Estimates for ideal, clean interfaces

surrogate r2SCAN+rVV10 gives a film of R-3m Bi(0001) on Cccm SrGa2Te4(110) (remark: this method failed a lab check: work of separation) a work of separation W_sep of 0.31 J m-2.
surrogate r2SCAN+rVV10 gives a film of I4/mmm MoSi2(110) on I4/mcm Ta2Si(101) a work of separation W_sep of 3.92 J m-2.
surrogate r2SCAN+rVV10 gives a film of P6222 TaGe2(10-11) on Pm-3m ThTe(111) a work of separation W_sep of 2.9 J m-2.
surrogate r2SCAN+rVV10 gives the TiSi(110)–La(001) interface (remark: this method has passed no lab check, and failed one on pairs that react) a work of separation W_sep of 2.33 J m-2.
surrogate r2SCAN+rVV10 gives a film of Fm-3m HfB12(100) on I4/mcm Cr5B3(001) a work of separation W_sep of 6.31 J m-2.
surrogate r2SCAN+rVV10 predicts that I4/mmm NbPd3(112) on P63/mmc Ti2AlN(10-10) has a work of separation W_sep of 2.39 J m-2.
surrogate r2SCAN+rVV10 predicts that a film of P63mc CdS(0001)A on R-3m RbLuS2(0001) has a work of separation W_sep of 0.22 J m-2.
surrogate r2SCAN+rVV10 gives Pt(111) on NiSi2(111) (fluorite structure) (remark: this method has passed no lab check, and failed one on pairs that react) a work of separation W_sep of 4.11 J m-2.
surrogate r2SCAN+rVV10 gives a film of Pnma TiB(210) on F-43m LuNiSb(100) (remark: this method failed a lab check: work of separation) a work of separation W_sep of 2.75 J m-2.
surrogate r2SCAN+rVV10 predicts that a film of C2/c Pd5B2(100) on P63/mmc WS2(0001) (remark: this method failed a lab check: work of separation) has a work of separation W_sep of 1.13 J m-2.
surrogate r2SCAN+rVV10 predicts that a film of P63/mmc Cd(0001) on C2/m Zn2V2O7(110) (remark: this method failed a lab check: work of separation) has a work of separation W_sep of 0.59 J m-2.
surrogate r2SCAN+rVV10 predicts that a film of Pnma CaZrO3(001) on Fd-3m Si(100) has a work of separation W_sep of 1.56 J m-2.
surrogate r2SCAN+rVV10 predicts that a film of R-3m B13C2(01-12) on P41212 SiO2(101) (remark: this method failed a lab check: work of separation) has a work of separation W_sep of 2.76 J m-2.
surrogate r2SCAN+rVV10 gives a film of I4/mcm Ta2Si(101) on P-3m1 ZrSe2(0001) (remark: this method failed a lab check: work of separation) a work of separation W_sep of 1.28 J m-2.
surrogate r2SCAN+rVV10 gives a film of Im-3m V(100) on P63/mmc Sr(10-11) a work of separation W_sep of 1.47 J m-2.
surrogate r2SCAN+rVV10 predicts that P63/mmc ZrNi3(10-10) on R-3m Sb2Te2Se(0001) (remark: this method failed a lab check: work of separation) has a work of separation W_sep of 1.88 J m-2.
surrogate r2SCAN+rVV10 predicts that a film of Fd-3m Si(100) on Pnma YCuS2(101) has a work of separation W_sep of 1.49 J m-2.
surrogate r2SCAN+rVV10 gives I-42d AgInSe2(110) on R-3c IrF3(10-14) a work of separation W_sep of 1.9 J m-2.
surrogate r2SCAN+rVV10 gives a film of P6/mmm TiB2(10-11) on Pnma HfSi(001) a work of separation W_sep of 2.76 J m-2.
surrogate r2SCAN+rVV10 gives a film of Pm-3m TbMg(110) on F-43m AgI(110) (remark: this method failed a lab check: work of separation) a work of separation W_sep of 1.42 J m-2.
surrogate r2SCAN+rVV10 predicts that a film of Pm-3m YMg(110) on Fm-3m Li3Sb(110) (remark: this method failed a lab check: work of separation) has a work of separation W_sep of 1.32 J m-2.
surrogate r2SCAN+rVV10 predicts that a film of P-421c Pd4S(001) on Pm-3m RuAl(111) has a work of separation W_sep of 4.73 J m-2.
surrogate r2SCAN+rVV10 gives a film of P21/m HfTe3(001) on Fm-3m HfC(100) a work of separation W_sep of 0.71 J m-2.
surrogate r2SCAN+rVV10 predicts that a film of Pna21 ZnCl2(010) on Fm-3m NaCl(100) has a work of separation W_sep of 0.29 J m-2.
surrogate r2SCAN+rVV10 gives a film of Pm-3n W(110) on F-43m BeTe(110) (remark: this method failed a lab check: work of separation) a work of separation W_sep of 2.15 J m-2.
surrogate r2SCAN+rVV10 predicts that Pmn21 AgCu2PS4(010) on P42/nmc ZrO2(101) has a work of separation W_sep of 0.7 J m-2.
surrogate r2SCAN+rVV10 gives a film of C2/m Pt3Si(11-1) on P4/nmm NdSF(001) (remark: this method failed a lab check: work of separation) a work of separation W_sep of 1.31 J m-2.
surrogate r2SCAN+rVV10 predicts that a film of R-3 CaSnO3(10-14) on P-4m2 AlGaAs2(100) [zincblende (110)] has a work of separation W_sep of 1.82 J m-2.
surrogate r2SCAN+rVV10 predicts that a film of Pm-3m CoAl(100) on P-3m1 Ti2O(01-11) has a work of separation W_sep of 4.93 J m-2.
surrogate r2SCAN+rVV10 gives I4/m Ta4N5(100) on C2/m Nb2Se(001) a work of separation W_sep of 1.73 J m-2.
surrogate r2SCAN+rVV10 predicts that a film of P42/mnm IrO2(100) on C2/m HgCdO2(11-1) (remark: this method failed a lab check: work of separation) has a work of separation W_sep of 1.45 J m-2.
surrogate r2SCAN+rVV10 gives a film of Fm-3m ThSe(100) on Fm-3m SrO(100) (remark: this method failed a lab check: work of separation) a work of separation W_sep of 0.5 J m-2.